Surrogate-model predictions

P63/mmc Ru(0001) on Im-3m Mo(111) was studied in ML-estimated r²SCAN+rVV10, where its work of interfacial separation equals 5 J/m2.
NiAs-type RhTe(10-11) covered by cubic LaPb3(111) was studied in ML-estimated r²SCAN+rVV10, where its work of interfacial separation equals 1.8 J/m2.
Within ML-estimated r²SCAN+rVV10, cubic BaZrO3(100) covered by half-Heusler TaRuSb(110) is found to have a work of interfacial separation of 1.7 J/m2.
rock-salt MgO(100) covered by α-Nd2S3(101) was studied in ML-estimated r²SCAN+rVV10, where its work of interfacial separation equals 0.5 J/m2.